Surrogate-model predictions

I4/mmm NbGa3(101) on C2/m Nb2Se(001) | ML-estimated r2SCAN+rVV10 | work per unit area to separate the interface into two free surfaces: 1.63 J/m2
TaIr₃ (111) [Pm3̄m]/LaCd (110) [Pm3̄m] junction | ML-estimated r2SCAN+rVV10 | work per unit area to separate the interface into two free surfaces: 3.4 J/m2
CaCl₂ (010) [Pnnm]/RbHoS₂ (101̄4) [R3̄m] junction | ML-estimated r2SCAN+rVV10 | work per unit area to separate the interface into two free surfaces: 0.52 J/m2
Pt₂Si (101) [I4/mmm]/YSi (001) [Cmcm] junction | ML-estimated r2SCAN+rVV10 | work per unit area to separate the interface into two free surfaces: 2.8 J/m2
Bi₂Al₄O₉ (010) [Pbam]/LaCrO₃ (001) [Pnma] junction | ML-estimated r2SCAN+rVV10 | work per unit area to separate the interface into two free surfaces: 0.83 J/m2
Au (111) [Fm3̄m]/Rh₂P (110) [Fm3̄m] junction | ML-estimated r2SCAN+rVV10 | work per unit area to separate the interface into two free surfaces: 2.4 J/m2
Lu₂Si₂O₇ (110) [C2/m]/ScNiBi (100) [F4̄3m] junction | ML-estimated r2SCAN+rVV10 | work per unit area to separate the interface into two free surfaces: 1.12 J/m2
BaMoO₄ (001) [I4₁/a]/Ga₂AsP (001) [P4̄m2] [zincblende (100)] junction | ML-estimated r2SCAN+rVV10 | work per unit area to separate the interface into two free surfaces: 0.85 J/m2
Sr₃SiO (100) [Pnma]/CsS (101) [Immm] junction | ML-estimated r2SCAN+rVV10 | work per unit area to separate the interface into two free surfaces: 0.75 J/m2
Pm-3m SrMg(111) on Pnma Nb2C(100) | ML-estimated r2SCAN+rVV10 | work per unit area to separate the interface into two free surfaces: 2.89 J/m2
Si₃N₄ (101̄0) [P6₃/m]/InGaP₂ (100) [P4̄m2] [zincblende (110)] junction | ML-estimated r2SCAN+rVV10 | work per unit area to separate the interface into two free surfaces: 1.12 J/m2
Mo₂N (001) [I4₁/amd]/V (110) [Im3̄m] junction | ML-estimated r2SCAN+rVV10 | work per unit area to separate the interface into two free surfaces: 4.86 J/m2
Zr₅Si₃ (101̄0) [P6₃/mcm]/Au (110) [Fm3̄m] junction | ML-estimated r2SCAN+rVV10 | work per unit area to separate the interface into two free surfaces: 3.75 J/m2
Hf (0001)–N-terminated Ta₂N (0001) interface | ML-estimated r2SCAN+rVV10 (remark: this method has passed no lab check, and failed one on pairs that react) | reversible work per unit area to separate the interface into two free surfaces: 5.42 J/m2
W (100) [Pm3̄n]/Ta₅N₆ (101̄0) [P6₃/mcm] junction | ML-estimated r2SCAN+rVV10 | work per unit area to separate the interface into two free surfaces: 5.4 J/m2
Fm-3m TaN(100) on Fm-3m CsH(110) | ML-estimated r2SCAN+rVV10 (remark: this method failed a lab check: work of separation) | work per unit area to separate the interface into two free surfaces: 0.4 J/m2